Machine-learning estimates, not calculations

[ML-estimated HSE06] 4H-SiC (P63mc), Be on C's site next to Co on C's site: E_bind (energy cost of separating the pair) for Be_C (q = -1) + Co_C (q = 0) -> (Be_C–Co_C) (q = -1) = 1.57 eV